Estimates, from a fitted model

ML-estimated highest zone-center phonon frequency [cm^-1]
Ca$_3$Rb$_2$O$_4$ | 485
Co$_2$MgTeO$_6$ | 737
CaIr$_{0.91}$Pt$_{0.09}$O$_3$ | 677
PtNi$_2$K$_2$ | 313
CrIrAs2PbO7 | 819
GeMoO3 | 772
NiIn$_2$BaO$_5$ | 720
CSeCl$_2$ | 1294
rhombohedral MnGeBi$_2$S$_6$ (R-3) | 359
ZrCa$_2$O$_4$ | 673
Cu0.6975K0.2325Te | 194
Mo$_6$Pr$_{0.92}$Er$_{0.08}$S$_8$ | 418
Cs$_{12}$Sb$_2$Pd$_3$I$_{24}$ | 189
cubic PdKF$_3$ (Pm-3m) | 427
AgNbOF$_4$ | 938
NiMg$_6$Eu$_4$RbH$_{23}$ | 1546
Ti$_{0.6}$Ta$_{0.4}$C$_{0.95}$ | 701
Tb$_3$B$_5$O$_{12}$ | 1224
TlS$_7$ | 495
monoclinic Cu$_{0.06}$H$_8$C$_{16}$Br$_2$N$_{1.94}$O$_2$ (P2$_1$/c) | 3414
Ho$_{0.2}$Tm$_{1.8}$O$_3$ | 626
Sr$_2$SeI$_2$O$_{11}$ | 877
Br$_2$O$_4$ | 901
TbLa$_3$O$_6$ | 559